Estimated by a model fitted to DFT

film of rhombohedral La4Ti3O12(01-12) on orthorhombic BaCO3(100); surrogate r2SCAN+rVV10; ideal work of separation (W_sep): 1.05 J m-2
film of tetragonal Ba2CaWO6(001) on tetragonal AlInP2(001) [zincblende (100)]; surrogate r2SCAN+rVV10; ideal work of separation (W_sep): 1.35 J m-2
I4/m Hf5Te4(110) on C2/m TaSb2(20-1); surrogate r2SCAN+rVV10; ideal work of separation (W_sep): 1.58 J m-2
film of monoclinic Ga4GeO8(001) on cubic BaZrO3(110); surrogate r2SCAN+rVV10; ideal work of separation (W_sep): 1.46 J m-2
film of cubic CdTe(111)A on orthorhombic RbO(011); surrogate r2SCAN+rVV10; ideal work of separation (W_sep): 0.32 J m-2
film of cubic TiNiSn(110) on tetragonal PbTiO3(100); surrogate r2SCAN+rVV10; ideal work of separation (W_sep): 1.83 J m-2
Sb(0001)/baddeleyite-type ZrO2(001); surrogate r2SCAN+rVV10 (remark: this method failed a lab check: a work of adhesion's change between two substrates); separation work: 0.44 J m-2
Fm-3m Ir2P(100) on I41/amd NbBO4(110); surrogate r2SCAN+rVV10 (remark: this method failed a lab check: work of separation); ideal work of separation (W_sep): 1.66 J m-2
film of tetragonal TiGa3(112) on tetragonal WO3(001); surrogate r2SCAN+rVV10 (remark: this method failed a lab check: work of separation); ideal work of separation (W_sep): 1.42 J m-2
film of tetragonal MgSiAs2(101) on cubic LiI(100); surrogate r2SCAN+rVV10; ideal work of separation (W_sep): 0.26 J m-2
P63/mmc Ru(0001) on Pnma Ni3B(001); surrogate r2SCAN+rVV10; ideal work of separation (W_sep): 5.03 J m-2
film of 1T-PtTe2(0001) on L12 PaIr3(100); surrogate r2SCAN+rVV10; ideal work of separation (W_sep): 2.17 J m-2
Pm-3m Ni3Ge(100) on Im-3m Na(110); surrogate r2SCAN+rVV10; ideal work of separation (W_sep): 1.64 J m-2
Pm-3m ZrRh3(100) on P63/mcm Hf5Ge3(10-10); surrogate r2SCAN+rVV10; ideal work of separation (W_sep): 5.47 J m-2
film of ζ-Fe2N-type W2C(010) on hexagonal Nb3S4(10-10); surrogate r2SCAN+rVV10; ideal work of separation (W_sep): 2.61 J m-2
film of rhombohedral CaSnF6(01-12) on rhombohedral CaPdF6(01-12); surrogate r2SCAN+rVV10; ideal work of separation (W_sep): 0.94 J m-2